Every entry in this file is a machine-learned estimate of what the listed functional would return, not a calculated or measured result. Some random noise has been added.

Checked the ML-estimated r²SCAN+rVV10 separation energy per unit area (after relaxation, impurity kept on the side that minimizes the energy) for an overlayer of Pd(111) on HfO2(210) (polar orthorhombic hafnia type) with 4.4 atoms of Cr per square nanometre at the buried interface (remark: this method failed a lab check: a work of adhesion's change between two substrates) and got 1.78 J/m².
Estimated interfacial work of separation (both surfaces relaxed, impurity retained by the one that binds it more strongly) for Be(0001) on aluminium diboride-structured YB2(10-11) with an amount of Cl equivalent to 0.33 ML between them (remark: not checked against measurements) (ML-estimated r²SCAN): 0.1 J/m².
With ML-estimated HSE, the binding energy (positive if they attract) (between neutral defects) for a Pt–S defect pair (Ptᵢ–S_Si) in zinc-blende GeSi (F4̄3m, chemically ordered alloy) is 1.42 eV.
For In on Ge's site next to Pd on Ge's site in zinc-blende SiGe (F-43m, an ordered alloy), the ML-estimated HSE binding energy (positive if they attract) (between neutral defects) is about 0.52 eV.
What does ML-estimated r²SCAN give for the relaxed work of separation (cost per unit area of detaching the film, with the impurity on the more favourable face) of the interface between TiN(001) and monazite-structured LaPO4(010) containing 13.9 atoms of B per square nanometre (remark: not checked against measurements)? 0.3 J/m².
We report the ML-estimated r²SCAN+rVV10 relaxed work of adhesion for TiAl(101) on HfO2(210) (polar orthorhombic hafnia type) with a sheet density of 1.2e15 N atoms per cm² trapped beneath the film (remark: this method failed a lab check: a work of adhesion's change between two substrates) as 1.5 J/m².
Note on the Cu self-interstitial neighboring P on the O site in Cu₂O (Pn3̄m, No. 224): binding energy (positive if they attract) (between neutral defects) with ML-estimated HSE is 2.0 eV.
The ML-estimated HSE data give the interstitial trapping energy for diamond-cubic germanium containing the Co_i defect attached to a vacant site bordered by three Se in substitutional positions (remark: all defects neutral) as 1.68 eV.
This section concerns the Cr interstitial at the boundary between Si(001) and a film of YZn (remark: an idealized interface), whose segregation energy (negative when the best interface site is more stable than a site inside the semiconductor) in ML-estimated r²SCAN is about -1.8 eV.
We consider an interstitial Ag atom at the interface between Ni3Si (Cu3Au type) and SiGe(001) (remark: an idealized interface), for which the ML-estimated r²SCAN interfacial segregation energy is about -2.7 eV.
As for Bi(0001) on matlockite-structured BiOCl(001) with an amount of Mg equivalent to 1.86 ML between them (remark: this method failed a lab check: a work of adhesion's change between two substrates), the work of separation (relaxed separated slabs minus the joined interface, per unit area, with the impurity on its preferred side) with ML-estimated r²SCAN+rVV10 comes out at 0.3 J/m².
According to ML-estimated HSE, the total association energy (energy released when the vacancy and all dopants come together, all species neutral) for a vacancy decorated with one Te and three Sb on adjacent substitutional sites in Si equals about 7.7 eV.
For a system consisting of the Au(001)/Ru-ended caesium chloride-structured RuSi(111) interface after the addition of F at an areal density of 8.5 nm^-2 (remark: not checked against measurements), the ML-estimated r²SCAN film-substrate work of separation (including relaxation, with the impurity remaining on the surface where it is more stable) is 0.23 J/m².
Here the relaxed work of separation (cost per unit area of detaching the film, with the impurity on the more favourable face) for the Fe(110)/rock salt-structured NaCl(110) junction incorporating O at 10.6 atoms per nm² (remark: not checked against measurements) is given by ML-estimated r²SCAN as about 0.3 J/m².
For a system consisting of Pt(111) on GeO2(110) (rutile type) with H impurities at 9.8e14 cm⁻² between them (remark: this method failed a lab check: a work of adhesion's change between two substrates), the ML-estimated r²SCAN+rVV10 relaxed separation energy per unit area is about 0.6 J/m².
Modelling the O interstitial at the plane of contact between W and Si(110) (remark: an idealized interface) with ML-estimated r²SCAN, one finds that the bulk-to-interface segregation energy is -0.63 eV.
This section concerns an Al interstitial defect adjacent to an Al interstitial defect (Al(i)–Al(i)) in diamond-cubic germanium, whose pairing energy (positive if bound) for neutral pair from neutral constituents in ML-estimated HSE is 1.1 eV.
The pair binding energy (> 0 is attractive) for neutral pair from neutral constituents obtained with ML-estimated HSE for a substitutional niobium impurity paired with the iron interstitial (Nb_Ge–Feᵢ) in α-germanium is 1.5 eV.
